Machine-learning estimates, not calculations

ML-estimated hybrid DFT (HSE06) predicts that a vacancy–potassium defect pair (V_Si–K_i) in low quartz (silicon(IV) oxide) (remark: shallow levels aren't counted) has a transition level above valence band (-2/-3) of 5.34 eV.